Surrogate-model predictions

a MoGe2 (100) [Pnma]/In (101) [I4/mmm] junction was studied in surrogate r2SCAN+rVV10, where its work of separation equals 1.74 J/m².
Within surrogate r2SCAN+rVV10, an Al (110) [Fm-3m]/Sb2Se3 (100) [Pnma] junction (remark: this method failed a lab check: work of separation) is found to have a work of separation of 0.66 J/m².
a LaBi (100) [Fm-3m]/PmPo (100) [Fm-3m] junction was studied in surrogate r2SCAN+rVV10, where its work of separation equals 1.41 J/m².
a Sn (101) [I41/amd]/ZnCl2 (100) [Pna21] junction was studied in surrogate r2SCAN+rVV10 (remark: this method failed a lab check: work of separation), where its work of separation equals 0.5 J/m².
a Pt2Ge (10-10) [P-62m]/LuRh2 (110) [Fd-3m] junction was studied in surrogate r2SCAN+rVV10, where its work of separation equals 3.96 J/m².
a Ti2GaC (0001) [P63/mmc]/Hf (0001) [P63/mmc] junction was studied in surrogate r2SCAN+rVV10, where its work of separation equals 4.41 J/m².
Within surrogate r2SCAN+rVV10, an Ir2P (110) [Fm-3m]/LaAlO3 (11-20) [R-3c] junction (remark: this method failed a lab check: work of separation) is found to have a work of separation of 1.58 J/m².
a CaAg (001) [Cmcm]/YScO3 (100) [Pnma] junction was studied in surrogate r2SCAN+rVV10 (remark: this method failed a lab check: work of separation), where its work of separation equals 1.46 J/m².
a TiAl (001) [P4/mmm]/KF (100) [Fm-3m] junction was studied in surrogate r2SCAN+rVV10 (remark: this method failed a lab check: work of separation), where its work of separation equals 0.42 J/m².
Within surrogate r2SCAN+rVV10, an Ag2F (10-10) [P-3m1]/ZrSi2 (010) [Cmcm] junction is found to have a work of separation of 2.87 J/m².
Within surrogate r2SCAN+rVV10, a Ni3S2 (01-12) [R32]/Sn (110) [I41/amd] junction is found to have a work of separation of 2.07 J/m².
a La2O2Te (101) [I4/mmm]/ZnF2 (110) [P42/mnm] junction was studied in surrogate r2SCAN+rVV10, where its work of separation equals 0.77 J/m².
Pm-3m BaZrO3(100) on P4/nmm LaOCl(001) was studied in surrogate r2SCAN+rVV10, where its work of separation equals 0.68 J/m².
Within surrogate r2SCAN+rVV10, a Mo2N (001) [I41/amd]/VB (111) [Cmcm] junction is found to have a work of separation of 4.2 J/m².
I4/m Nb5Se4(110) on Cmcm ZrSi2(021) was studied in surrogate r2SCAN+rVV10, where its work of separation equals 1.22 J/m².
Within surrogate r2SCAN+rVV10, Cmcm HfSi2(001) on Fm-3m KCl(100) (remark: this method failed a lab check: work of separation) is found to have a work of separation of 0.38 J/m².